ScGaTe3 in Cmc21
functional: ML-r2SCAN+rVV10
isotope-pure κ$_{ph}$ at T = 300 K, averaged over directions (BTE, r2SCAN): 4 W m⁻¹ K⁻¹

LiVS$_2$ (lithium vanadium sulfide) in P6$_3$/mmc
functional: ML-HSE06, on the structure from r2SCAN+rVV10
electronic contribution to the relative permittivity at the HSE06 level: 11

non-crystalline 80.2HfO$_2$–13.2Al$_2$O$_3$–6.6Y$_2$O$_3$ (mol%)
functional: ML-r2SCAN+rVV10
remark: a learned potential made the glass
formation energy per atom: -3.7 eV atom⁻¹

Gd$_3$Lu$_5$O$_{12}$ (gadolinium lutetium oxide) in Ia-3d, gadolinium diffusing interstitially, ion charge: 3, path: the easiest
functional: ML-r2SCAN on a learned potential's paths
E$_m$: 1.8 eV

GaSe(0001) [P6$_3$/mmc]/orthorhombic In$_4$Se$_3$(010), lattice match 2
functional: ML-r2SCAN+rVV10 with HSE06 band edges
valence band offset of GaSe with respect to In$_4$Se$_3$: -0.7 eV

MgSeO$_3$·5H$_2$O in P1
functional: ML-r2SCAN+rVV10
shear elastic modulus: 15 GPa

Ac$_4$H$_8$ICl$_3$O$_8$ in C2/m
functional: ML-r2SCAN
predicted energy band gap: 4.5 eV

hexagonal TiSe(10-10)/tetragonal AlInAs$_2$(112) [zincblende (110)] Schottky contact
functional: ML-r2SCAN+rVV10 with HSE06 band edges
remark: this method failed a lab check
Schottky barrier Φ$_n$: 0.6 eV